Rough figures, taken from calculations and perturbed at random.

Approximate HSE06 + spin-orbit coupling | substitutional Sn on Si site 2 of plane 3, with 4 Si nearest neighbors, in sample 2 of an amorphous Mo0.33Si0.67 contact to Si | shift in the Schottky barrier for electrons | -0.01 eV
The approximate r2SCAN (VASP, relaxed) value of the shift in the Schottky barrier for electrons for substitutional Sb on Si site 1 of plane 3, with 4 Si nearest neighbors, in sample 23 of an amorphous Ti0.50Si0.50 contact to Si is about -0.3 eV.
The approximate HSE06 (VASP, unrelaxed) functional places the shift in the Schottky barrier for electrons for an atom of tin inserted among 1 Ti and 8 Si neighbours in a void of the amorphous Ti0.50Si0.50 contact film on Si (sample no. 1, site no. 1) at about -0.1 eV.
Checked the approximate r2SCAN (VASP, relaxed) shift in the Schottky barrier for electrons for carbon incorporated in the film on the Si site surrounded by 4 Ti and 3 Si atoms (site 11) in wide sample 5 of silicon contacted with amorphous Ti0.50Si0.50 and got about 0.10 eV.
Density functional theory with approximate HSE06 + spin-orbit coupling puts the shift in the Schottky barrier for electrons for Se for Ge in the film (site 7, with 4 Ti and 1 Ge as neighbours) at a contact of amorphous Ti0.50Ge0.50 on Ge, sample 2 at about 0.0 eV.
Turning to Ga in a void of the film (site 1, with 3 Ti and 5 Ge as neighbours) at a contact of amorphous Ti0.50Ge0.50 on Ge, sample 1, the approximate r2SCAN (VASP, unrelaxed) shift in the Schottky barrier for electrons amounts to -0.08 eV.
The table lists the approximate r2SCAN (VASP, relaxed) shift in the Schottky barrier for electrons for C for Ge in the film (site 24, with 7 Ti as neighbours) at a contact of amorphous Ti0.50(Si,Ge)0.50 on Si0.5Ge0.5, wide sample 6 as about -0.03 eV.
What does approximate HSE06 + spin-orbit coupling give for the shift in the Schottky barrier for electrons of substitutional Sb on Si site 2 of plane 3, with 4 Si nearest neighbors, in sample 2 of an amorphous Ti0.62Si0.38 contact to Si? about -0.51 eV.
